# ML estimates

| crystal | symmetry | system | functional | remark | result |
|---|---|---|---|---|---|
| Ag1 Co1 Se3 Ti1 | C2/m | - | ML-r2SCAN meta-GGA | - | rigidity modulus 20.4 GPa |
| lanthanum diselenide (LaSe₂) | P2₁/c | F(Se) | ML-HSE06 hybrid DFT | further charges may be stable | (+/0) defect level above the top of the valence band 0.38 eV |
| interface of LaInO₃ with AgNbO₃ grown on KTaO₃(001) | - | - | an ML model of a dielectric-dependent hybrid+SOC | this method failed a lab check | conduction-band edge of AgNbO₃ above that of LaInO₃ -2.12 eV |
| Nb₀.₉Nd₀.₁O₂.₄/4H-SiC | - | - | ML-r²SCAN with hybrid band edges | a learned potential made the glass; this method failed a lab check; 4f levels left out | conduction-band offset ΔE_c (Nb₀.₉Nd₀.₁O₂.₄ minus 4H-SiC) -0.17 eV |
| cubic Ge(110) covered by rhombohedral BaNiF₆(101̄0), coincidence cell 2 | - | - | ML-r²SCAN+rVV10 | this method failed a lab check | work of separation W_sep 1.64 J/m2 |
| Se1 Ti3 Zr1 | Pnma | single Zr ↔ Ti site swap, charge: 0 | ML-r2SCAN meta-GGA | - | close anti-site pair energy 0.78 eV |
| Pd2Bi3Se | I4/m | - | ML-r²SCAN+rVV10 | - | compression modulus 64 GPa |
| 4H-SiC(0001) with a Pd₅B₂ overlayer | - | - | ML-r²SCAN with HSE06 band edges | this method failed a lab check | Schottky barrier height for electrons 1.51 eV |
| Al3 Pd2 Y1 | P6/mmm | - | ML-r2SCAN meta-GGA | - | plasma frequency 5.26 eV |
| C1 Eu2 I3 In1 N2 | Fd3̄m | evaluated at temperature T = 300 K | ML-r2SCAN meta-GGA | - | lattice thermal conductivity κ_l in the absence of isotopic disorder 0.75 W/m-K |
| K2Te | Fm-3m | I on Te's site, in the growth that favours it most | ML-r²SCAN+rVV10 with HSE06 band edges | further charges may be stable | defect formation enthalpy with the Fermi energy at midgap -0.56 eV |
| bilayer Te (group 64) | - | - | ML-r²SCAN+rVV10 | this method failed a lab check | ideal work of separation 0.352 J/m2 |
| Be3 K6 Mg1 S4 Se3 | Pm | - | ML-HSE06 hybrid DFT | - | ε_inf 3.49 |
| calcium metal (Ca) | Im3̄m | isolated Sn solute atom | ML-r2SCAN meta-GGA | - | enthalpy of dissolution of the solute from its elemental form -1.38 eV |
| Na(110) in contact with Ta₂O₅(100) (B-type pentoxide type) | - | - | ML-r²SCAN+rVV10 | this method failed a lab check | work of separation W_sep 0.94 J/m2 |
| Ag2 Nb4 O11 | C2/m | Oᵢ | ML-r²SCAN with HSE06 band edges | further charges may be stable | (+/0) defect level above the top of the valence band 0.97 eV |
| CuS2Cl | P21/c | - | ML-r²SCAN+rVV10 | - | compression modulus 28.8 GPa |
| Y2TiO5 | P21/c | - | ML-r2SCAN meta-GGA | - | effective mass of holes 4.1 m₀ |
| Ga2 Hf3 Zr2 | C2/m | - | ML-r2SCAN meta-GGA | - | plasma frequency 2.85 eV |
| amorphous Ni56Y20P11Mo13 | - | - | ML-r2SCAN meta-GGA | a learned potential made the glass | density 7.36 g/cm^3 |
| CsUTiSe5 | R3 | - | ML-r²SCAN+rVV10 | - | estimated energy band gap 0.55 eV |
| Fe2 Ge1 Mg1 | P6₃/mmc | - | ML-r2SCAN meta-GGA | - | rigidity modulus 54 GPa |
| amorphous Ti64Sc22Te14 oxide | - | - | ML-r2SCAN meta-GGA | a learned potential made the glass | static dielectric constant ε_0 26.1 |
| Ag2 Ni3 P3 Se4 | P3m1 | - | ML-DFT (PBEsol) | - | rigidity modulus 24.6 GPa |
| SnGeS3 | P21/c | (110) surface, from the bulk band edges | ML-r²SCAN+rVV10 | - | valence band maximum below the vacuum level 5.41 eV |
| amorphous Hf69Zr18Si13 oxide | - | - | ML-r²SCAN+rVV10 | a learned potential made the glass | tensile modulus 137 GPa |
| Bi2 Na4 Sr1 | R3̄m | - | ML-HSE06+D3 | - | estimated energy band gap 0.57 eV |
| O5 Sn1 W1 | Fmm2 | - | ML-HSE06 hybrid DFT | - | estimated energy band gap 3.44 eV |
| KSc5Al6ZnHg | P4mm | - | ML-r²SCAN+rVV10 | - | compression modulus 54 GPa |
| O8 Pb1 Si3 | P3₂21 | - | ML-r²SCAN, without spin-orbit coupling, over all directions | - | electron effective mass m* 1.00 m₀ |
| Fe3 Mo2 N2 O13 | P2/c | - | ML-r²SCAN+U+rVV10 | - | rigidity modulus 27.4 GPa |
| amorphous Si81Zr19 oxynitride with 66% N | - | - | ML-r²SCAN+rVV10 | a learned potential made the glass | tensile modulus 174 GPa |